# Learned estimates of DFT results for real and hypothetical materials

At the ML-r2SCAN+rVV10 with HSE06 band edges level, Fddd BaAu2P4(001) on Fm-3m CaO(100) shows a valence band offset ΔEv (positive if lower in the substrate) of 2.01 eV. At the ML-r2SCAN+rVV10 with HSE06 band edges level, perovskite KTaO3 (110) on CsLuSe2 (11-20) [R-3m] shows a valence band offset ΔEv (positive if lower in the substrate) of -3.06 eV. At the ML-r2SCAN+rVV10 with HSE06 band edges level, 4H-CdBr2 (0001) [4H polytype] on cubic AlAs (110) shows a valence band offset ΔEv (positive if lower in the substrate) of -2.22 eV. According to ML-r2SCAN+rVV10 with HSE06 band edges, trigonal MgBr2 (0001) on tetragonal AlInAs2 (100) [zincblende (110)] has a valence band offset ΔEv (positive if lower in the substrate) of -2.76 eV.